Surrogate-model predictions

surrogate HSE06 run on 4H-SiC, Sc at a site normally held by Si and Zn substituting for Si on neighbouring sites finished: binding energy (Fermi level at mid-gap) = -0.62 eV
ML-predicted HSE06 run on α-Al2O3, Cl on O's site next to interstitial Fe finished: binding energy (positive if they attract) (Cl_O(+1) + Fe_i(0) → Cl_O–Fe_i(+1)) = 0.35 eV
estimated HSE06 run on monoclinic HfO2, V_O-Cu_i complex finished: binding energy (positive if they attract) (between neutral defects) = 1.71 eV
ML-HSE06 run on silicon, substitutional As on the Si site next to an extra K atom between lattice sites finished: binding energy (positive if they attract) (Fermi level at the conduction band's bottom) = 0.07 eV